Estimates for ideal, clean interfaces

## film of LuMg(100) on Y<sub>2</sub>C<sub>3</sub>(100)
ML-predicted r2SCAN+rVV10 results
work of separation: 2.62 J/m²

## film of ZrTe<sub>3</sub>(10-1) on CdTe(110)
ML-predicted r2SCAN+rVV10 results
remark: this method failed a lab check: work of separation
work of separation: 0.33 J/m²

## film of Fe<sub>3</sub>Si(111) on ZrSiO<sub>4</sub>(100)
ML-predicted r2SCAN+rVV10 results
remark: this method failed a lab check: work of separation
work of separation: 1.46 J/m²

## film of NbIr<sub>3</sub>(100) on ZrTe(11-20)
ML-predicted r2SCAN+rVV10 results
work of separation: 3.39 J/m²

## film of ZrH<sub>2</sub>(101) on RbHoS<sub>2</sub>(10-14)
ML-predicted r2SCAN+rVV10 results
remark: this method failed a lab check: work of separation
work of separation: 0.77 J/m²

## film of ScRh<sub>3</sub>(111) on SnWO<sub>4</sub>(010)
ML-predicted r2SCAN+rVV10 results
remark: this method failed a lab check: work of separation
work of separation: 1.74 J/m²

## film of Mo<sub>3</sub>Te<sub>4</sub>(01-12) on V<sub>3</sub>B<sub>2</sub>(201)
ML-predicted r2SCAN+rVV10 results
work of separation: 1.62 J/m²

## Pm-3n Mo3Si(110) on Pm-3m Po(100)
ML-predicted r2SCAN+rVV10 results
work of separation: 2.94 J/m²

## film of Sc<sub>5</sub>Ge<sub>3</sub>(10-10) on cubic CdS(110)
ML-predicted r2SCAN+rVV10 results
remark: this method failed a lab check: work of separation
work of separation: 2.22 J/m²

## film of Rh(110) on ZrW<sub>2</sub>(110)
ML-predicted r2SCAN+rVV10 results
work of separation: 6.72 J/m²

## Fd-3m LaRh2(110) on I-42d CdSnAs2(110)
ML-predicted r2SCAN+rVV10 results
remark: this method failed a lab check: work of separation
work of separation: 2.23 J/m²

## film of Fe(100) on Ti<sub>8</sub>Se<sub>3</sub>(001)
ML-predicted r2SCAN+rVV10 results
work of separation: 3.79 J/m²